Surrogate-model predictions

diamond cubic Si (Fd-3m), nearest-neighbor pair of a H_i interstitial and bromine in place of one silicon atom
functional: ML-estimated HSE06
complex binding energy, Br_Si(0) + H_i(+1) → Br_Si–H_i(+1): 1.9 eV

wurtzite AlN, Na_Al-Y_Al pair
functional: ML-predicted HSE06
stabilization energy of the pair in Na_Al(0) + Y_Al(0) → Na_Al–Y_Al(0): 0.21 eV

orthorhombic Si2N2O, vacancy of N next to interstitial H
functional: estimated HSE06
binding energy when E_F lies at the valence band's top: -0.53 eV

InGaZnO4 (P2/m), Sb on the Ga sublattice and one Nb atom in place of a host Zn atom on neighbouring sites, an ordered alloy
functional: ML-estimated HSE06
complex binding energy, Nb_Zn(+1) + Sb_Ga(+2) → Nb_Zn–Sb_Ga(+3): -0.48 eV

α-Al2O3, La on the Al site beside Cu in place of one Al atom
functional: estimated HSE06
equilibrium binding energy at the conduction band's bottom: 0.35 eV

bulk 2H-MoS2, W atom occupying a Mo site beside Nb in place of one Mo atom
functional: ML-predicted HSE06
binding energy of the pair in charge state -1: -0.13 eV

Hf0.5Zr0.5O2 in hafnia's polar orthorhombic form, with Hf and Zr in alternate (001) planes, Sr occupying one Hf site directly beside O on the Hf sublattice
functional: ML-predicted HSE06
complex binding energy for total charge -7: -0.44 eV

monoclinic ZrO2 (P21/c), Sr on Zr's site next to interstitial Na
functional: surrogate HSE06
E_B (neutral): 4.05 eV

wurtzite ZnO (P63mc), Cu_Zn substitution beside C at an O site
functional: estimated HSE06
binding energy (positive if they attract) (C_O(-1) + Cu_Zn(0) → C_O–Cu_Zn(-1)): 0.69 eV

alpha-quartz SiO2 (P3221), complex of a single Sn atom replacing Si and a vacancy left by a missing O atom at nearest-neighbour separation
functional: surrogate HSE06
complex binding energy, Sn_Si(-1) + v_O(0) → Sn_Si–v_O(-1): 1.89 eV

diamond-cubic Ge, As at a site normally held by Ge as a nearest neighbour of Zn occupying one Ge site
functional: ML-predicted HSE06
binding energy of the pair in charge state -1: 0.87 eV

monoclinic HfO2 (P21/c), nearest-neighbour pair of Ti occupying one Hf site and Te on the O sublattice
functional: ML-estimated HSE06
binding energy with pair and constituents neutral: 1.09 eV

anatase TiO2, nearest-neighbour pair of B occupying one Ti site and the N_O substitutional defect
functional: estimated HSE06
energy released by the reaction B_Ti(-1) + N_O(+5) → B_Ti–N_O(+4): 2.58 eV

A-type La2O3, extra, interstitial H atom beside Mo in place of one La atom
functional: ML-estimated HSE06
binding energy (Fermi level at mid-gap): 0.26 eV

bixbyite Y2O3, interstitial Co next to interstitial Mn
functional: ML-estimated HSE06
binding energy of the pair in charge state +1: 0.32 eV

c-BN, Be on the B sublattice immediately neighbouring Sr occupying one B site
functional: estimated HSE06
binding energy (Fermi level at the conduction band's bottom): -0.87 eV

hafnon (HfSiO4), Ga on Si's site next to P on Si's site
functional: surrogate HSE06
stabilization energy of the pair in Ga_Si(-1) + P_Si(+1) → Ga_Si–P_Si(0): 0.33 eV

wurtzite GaN, K-on-Ga substitution directly beside F occupying one N site
functional: estimated HSE06
binding energy of the complex formed via F_N(+2) + K_Ga(0) → F_N–K_Ga(+2): 1.62 eV

3C-SiC, Be on Si's site next to S on C's site
functional: ML-HSE06
charge-conserving binding energy for Be_Si(-2) + S_C(+2) → Be_Si–S_C(0): 3.14 eV

tetragonal SrTiO3, nearest-neighbor pair of a Li_i interstitial and a vacant titanium site
functional: ML-predicted HSE06
binding energy (attraction positive) for v_Ti(-4) + Li_i(+1) → v_Ti–Li_i(-3): 1.2 eV

α-SnO (P4/nmm), substitutional La on the Sn site in the first coordination shell of Sr occupying one Sn site
functional: ML-HSE06
binding energy with pair and constituents neutral: 0.05 eV

β-Si3N4, Re on the Si site beside a Ge_Si substitution
functional: estimated HSE06
binding energy (positive if they attract) (Ge_Si(0) + Re_Si(+1) → Ge_Si–Re_Si(+1)): 0.01 eV

β-Ga2O3, nearest-neighbor pair of a Ti_Ga substitution and C replacing a Ga atom
functional: surrogate HSE06
neutral-state association energy: 0.31 eV

ceria (CeO2), nearest-neighbour pair of the Te_O substitutional defect and I substituting for O
functional: ML-HSE06
pair binding energy (I_O(+1) + Te_O(+4) → I_O–Te_O(+5)): 0.49 eV

MgO (Fm-3m), nearest-neighbor pair of a sodium interstitial and phosphorus on the magnesium site
functional: ML-predicted HSE06
energy lowering upon pairing, P_Mg(+1) + Na_i(+1) → P_Mg–Na_i(+2): 0.04 eV

diamond, F_i defect and Mg occupying one C site on neighbouring sites
functional: ML-HSE06
binding energy (positive if they attract) (Fermi level at the conduction band's bottom): -1.09 eV

zinc-blende CdTe, Na_Cd-S_Te pair
functional: ML-estimated HSE06
energy lowering upon pairing, Na_Cd(-1) + S_Te(0) → Na_Cd–S_Te(-1): 0.39 eV

zinc-blende BAs, complex of a Te atom occupying an As site and substitutional Ti on the B sublattice
functional: ML-HSE06
binding energy (positive if they attract) (Te_As(+1) + Ti_B(+1) → Te_As–Ti_B(+2)): -0.48 eV

rutile GeO2, C on O's site next to Zr on Ge's site
functional: ML-HSE06
charge-conserving binding energy for C_O(-2) + Zr_Ge(0) → C_O–Zr_Ge(-2): -0.18 eV